Rough figures, taken from calculations and perturbed at random.

Density functional theory with approximate r2SCAN meta-GGA puts the metastable (0/+) CTL above the VBM for C on O's site next to Ga on Al's site in alpha-Al2O3 (R-3c) at 1.94 eV.
Checked the approximate r²SCAN+rVV10 with HSE06 band edges valence band offset of GeTe with respect to CaHCl for the cubic GeTe(100)/CaHCl(001) heterointerface and got 3.5 eV.
The entry for V_Pt-mediated Au_Pt diffusion in Pt records the approximate r2SCAN meta-GGA E_b (solute–vacancy, positive = attractive) as about -0.03 eV.
For I41/amd ScVO4(101) on P-4m2 AlGaAs2(112) [zincblende (110)], the work of separation W_sep expected from approximate r²SCAN+rVV10 is about 0.87 J m-2.
For interstitial hydrogen (H_i) in molybdenite (MoS2) (P6_3/mmc), the (0/+) CTL above the VBM expected from approximate r2SCAN meta-GGA is 0.64 eV.
What does approximate r2SCAN meta-GGA give for the E(Si site, 6th atomic layer of Si) − E(main interface site) of a substitutional Al impurity (Ge or Si site) at the Si0.5Ge0.5-on-Si(001) interface (1.69×10¹⁴ cm⁻²) (remark: the alloy is an ordered stand-in)? 0.3 eV.
System: the GaP/Si(001) heterojunction with Ge replacing an interfacial Si atom (0.84×10¹⁴ cm⁻²); functional: approximate r2SCAN meta-GGA; segregation energy from bulk Si: -0.1 eV.
[approximate HSE06 hybrid DFT] The metastable (2+/3+) CTL below the CBM for a chlorine dopant on an oxygen site next to a tantalum dopant on a zirconium site (Cl_O–Ta_Zr) in m-ZrO2 is about 5.1 eV.
Using approximate HSE06 with spin–orbit coupling, we find that the conduction band offset of InAs0.25P0.375Sb0.375 with respect to InAs0.375P0.3125Sb0.3125 for InAs0.375P0.3125Sb0.3125/InAs0.25P0.375Sb0.375 on GaSb(001) is about 0.4 eV.
